Machine-learning estimates, not calculations

We ran ML-estimated r2SCAN+rVV10 on a lanthanum monotelluride (100)/HfPdSn(100) stack (remark: this method failed a lab check: work of separation) and found that its work of separation (WoS) is 1.83 J/m^2.
We ran ML-estimated r2SCAN+rVV10 on Pm-3m LuPd(111) on R-3m Sb2Te2Se(0001) (remark: this method failed a lab check: work of separation) and found that its work of separation (WoS) is 2.25 J/m^2.